Values estimated by a neural network for real and hypothetical materials (not calculations)

- (0001)-oriented trigonal KPtIO6 surface in P312, from the bulk band edges: ML-HSE06 hybrid DFT ionization potential (IP) 5.40 eV
- BaLa2O4 in P3m1, (10-13) surface, from the bulk band edges: ML-HSE06 hybrid DFT ionization potential (IP) 4.85 eV